Predictions of a model fitted to DFT for materials that may not exist (not first-principles results).

With ML-r²SCAN+rVV10, we obtain for a-S11Ta42Te47 (remark: a learned potential made the glass) a density of 8.93 g/cm³. Calculations on a-As14S39Se47 with ML-r²SCAN+rVV10 (remark: a learned potential made the glass) yield a density of 3.42 g/cm³. With ML-r²SCAN+rVV10, we obtain for amorphous Al74Hf14Zr9Si3 oxide (remark: a learned potential made the glass) a density of 4.53 g/cm³. Calculations on a-Ge79Te21 with ML-r²SCAN+rVV10 (remark: a learned potential made the glass) yield a density of 5.39 g/cm³. With ML-r²SCAN+rVV10, we obtain for amorphous Nb75Mg25 oxide (remark: a learned potential made the glass) a density of 4.31 g/cm³. Calculations on amorphous Te56Al36W8 oxide with ML-r²SCAN+rVV10 (remark: a learned potential made the glass) yield a density of 4.91 g/cm³. With ML-r²SCAN+rVV10, we obtain for a-Ta0.53Hf0.25Ti0.22O2.265 (remark: a learned potential made the glass) a density of 7.37 g/cm³. With ML-r²SCAN+rVV10, we obtain for a-P37Sb12Se51 (remark: a learned potential made the glass) a density of 4.05 g/cm³. Calculations on amorphous La77Bi23 oxide with ML-r²SCAN+rVV10 (remark: a learned potential made the glass) yield a density of 6.71 g/cm³. Calculations on amorphous Si61Ir39 oxide with ML-r²SCAN+rVV10 (remark: a learned potential made the glass) yield a density of 4.36 g/cm³. Calculations on amorphous Co54B35P11 with ML-r2SCAN (remark: a learned potential made the glass) yield a density of 7.23 g/cm³. Calculations on a-B22Ni50P28 with ML-r2SCAN (remark: a learned potential made the glass) yield a density of 6.09 g/cm³.